Compound	Symmetry	Theory	E$_{form}$ [eV per atom]
Ba$_{4}$OF$_{3}$	R-3m, #166	ML-r²SCAN	-2.93
Li$_{8}$PbBi$_{2}$ZnO$_{12}$	P2, #3	ML-r²SCAN	-1.66
Tm$_{3}$As$_{2}$S$_{3}$	I4/mmm, #139	ML-r²SCAN	-1.93
La$_{2}$Ti$_{3}$O$_{9}$	P-3c1, #165	ML-r²SCAN	-3.54